monolayer MoSi2N4 on TaN(100) by ML-r²SCAN+rVV10 → ideal work of separation (unrelaxed) 0.85 J m⁻²
amorphous AlGaO3 on Si by ML-r²SCAN with hybrid band edges (remark: a learned potential made the glass; this method failed a lab check) → conduction band offset Ec(AlGaO3) − Ec(Si) 0.25 eV
Cr4CuGaSe4 (001) [P21/m] by ML-r2SCAN → surface energy σ 0.21 J m⁻²
YCu2ScSe4 [I-4], neutral V(Cu) defect, μ_Cu at the Cu-rich limit by ML-r²SCAN+rVV10 → E_f 0.38 eV
bilayer of InISe3 by ML-r²SCAN+rVV10 (remark: this method failed a lab check) → ideal work of separation 0.256 J m⁻²
LiBe7H15 [I4132] by ML-r²SCAN+rVV10 → predicted Eg 5.57 eV
amorphous Zr52Hf32Al16 oxide by ML-r²SCAN with HSE06's shift (remark: a learned potential made the glass; this method failed a lab check) → predicted Tauc band gap 5.24 eV
amorphous Hf at 3.044 g/cm³ by ML-r²SCAN+rVV10 (remark: a learned potential made the glass) → energy of formation 0.27 eV/atom
Ca9Sc2O12 (101) [C2/m] by ML-r2SCAN → surface energy σ 0.83 J m⁻²
Zr2Pt9Sn [P4/mmm] by ML-r2SCAN → plasma energy ħω_p 1.88 eV
hexagonal CrSi2 (10-10) on rhombohedral BaTiO3 (11-20), coincidence cell 2 by ML-r²SCAN+rVV10 with HSE06 band edges → valence band offset Ev(CrSi2) − Ev(BaTiO3) 3.18 eV
P4/mmm TiAlN2(001) [rock salt (100)] on F-43m InSb(110) by ML-r²SCAN+rVV10 (remark: this method failed a lab check) → work of separation W_sep 1.04 J m⁻²
melt-quenched amorphous AlLiHfOx (Al:Li:Hf = 67:17:16) by ML-r²SCAN+rVV10 (remark: a learned potential made the glass) → density (d) 4.34 g/cc
Gd8BiAl7O24 (100) [P-1], from the bulk band edges by ML-HSE06 → ionisation energy 6.30 eV
C14H14BrFO (112) [P-4m2] by ML-r²SCAN+rVV10 → surface energy σ 0.11 J m⁻²
bcc Ta (110)/tetragonal SnO2 (100), coincidence cell 3 by ML-r²SCAN+rVV10 (remark: this method failed a lab check) → work of separation W_sep 4.70 J m⁻²
LiDyW2O8 (lithium dysprosium tungstate) [P2/c] by ML-HSE06 → ε∞ 3.89
melt-quenched amorphous La-Si-O-N (cation ratio La:Si = 62:38, N/(N+O) = 0.4) by ML-r2SCAN (remark: a learned potential made the glass) → ΔEf -2.59 eV/atom
Rb2PuBr4F2 [C2/m] by ML-r²SCAN+rVV10 → effective mass of electrons 25.6 m0
cubic V3Sb (100)/hexagonal GaN (10-10) Schottky contact by ML-r²SCAN+rVV10 with HSE06 band edges (remark: this method failed a lab check) → n-type barrier height 0.91 eV
NiC4N6 (Ni(dca)2) [P42/mnm] by ML-r²SCAN and HSE06 → static dielectric constant ε0 3.84
R-3m KLuS2(10-11) on P213 ZrOS(110) by ML-r²SCAN+rVV10 with HSE06 band edges → valence band offset Ev(KLuS2) − Ev(ZrOS) 0.73 eV
melt-quenched amorphous Si-Y-Ta-O-N (cation ratio Si:Y:Ta = 74:14:12, N/(N+O) = 0.3) by an ML model of a learned potential → mass per unit volume 3.69 g/cc
AlMoO4F [C2/m] by ML-GW (G₀W₀@r²SCAN) → predicted Eg 6.96 eV
Ba2IrGe [R3m] by ML-r²SCAN+rVV10 → predicted Eg 0.00 eV
Pb3WO8 [Immm], (121) surface by ML-r2SCAN → ionisation energy 6.55 eV
GdFe2GeC [Cmcm] by ML-r2SCAN → modulus of rigidity 75 GPa
F-43m TbNiSb(110) on Pnma CaSnO3(100), fit 2 by ML-r²SCAN+rVV10 with HSE06 band edges (remark: 4f levels left out) → valence band offset Ev(TbNiSb) − Ev(CaSnO3) 3.78 eV
Ti2NbAs2 (211) [P4/mbm] by ML-RPBE → adsorption energy of CO calculated with the RPBE functional -2.09 eV
Al2SnSe4 [I4/m] by ML-r2SCAN → hole effective mass mh* 0.65 m0
Mn4CSr5 [P-62m] by ML-r2SCAN → predicted Eg 0.00 eV
Y2ZnCrCo3Ge6C [P4/mmm] by ML-r2SCAN → plasma energy ħω_p 2.73 eV